A fitted model's guesses for materials that may not exist

Within ML-r²SCAN+rVV10, amorphous Hf78Al22 oxynitride with 68% N (remark: a learned potential made the glass) is found to have a mean coordination of the cations of 5.39.

Within ML-r²SCAN+rVV10, amorphous 62.6Lu$_2$O$_3$·37.4GeO$_2$ (remark: a learned potential made the glass) is found to have a mean coordination of the cations of 5.74.